Estimates, from a fitted model

For each compound: ML-estimated thermal conductivity [W m⁻¹ K⁻¹]; ML-estimated enthalpy of formation from the elements [eV/atom]; ML-estimated atomic volume Ω [Å³/atom]
PdCO$_3$ (Pnma) 7.2 -1.12 11.51
cesium calcium fluoride (Cs$_2$CaF$_4$) 1.12 -3.50 21.6
CrSeBr 3.70 -0.86 23.5
lithium yttrium lutetium fluoride (LiY$_{0.52}$Lu$_{0.48}$F$_4$) 4.18 -4.05 11.80
TiCoBi intermetallic 13.6 -0.36 18.01
Yb2MnTe4 1.22 -1.19 31.7
C2CdFe2H4O10 2.99 -1.39 9.85
Fe$_{0.1}$Ni$_{1.9}$P$_2$S$_6$ 5.9 -0.44 18.77
Zr3Sb4Ir3 4.43 -0.85 19.85
H$_{0.2}$Cl$_{0.8}$ 1.36 -0.14 23.7
MgZrF6 (Fm-3m) 5.9 -3.97 15.56
SrAl2SnS6 (R3) 0.98 -1.32 23.4
gadolinium scandium tantalum oxide (Gd$_2$ScTaO$_7$) 1.22 -3.69 12.95
sodium molybdenum nitride (Na$_3$MoN$_3$) 4.07 -0.47 15.25
Zn0.6Sr0.4F2 2.21 -3.26 13.76
KCaCl3 1.88 -2.60 28.6
nickel molybdenum sulfide (NiMoS$_2$) 6.9 -0.68 14.81
BiAsSe$_3$ 0.62 -0.21 26.1
BaY2Si2O8 2.22 -3.61 13.64
K3Rb6Y3C2Cl24 0.51 -2.07 29.6
Se$_3$Ni$_3$As$_4$ 14.4 -0.34 17.17
osmium fluoride (OsF$_4$) 3.14 -1.68 13.26
RbNaSe 1.27 -1.29 30.8
LiYW$_{0.4}$Mo$_{1.6}$O$_8$ 2.85 -2.56 12.54
cadmium hydride (CdH$_2$) 3.70 0.17 12.43
NbN2 31.4 -0.73 9.64
TaCoIn intermetallic 7.2 -0.14 16.36
Ca2ZnSb2 1.44 -0.86 28.0
cesium bismuth telluride (CsBiTe$_2$) 0.57 -0.63 40.3
Cu$_3$NbS$_{3.71}$Se$_{0.29}$ 3.22 -0.70 20.4
Mn$_3$Si$_2$O$_6$ 3.07 -2.55 11.63
SnYZn 8.6 -0.64 23.0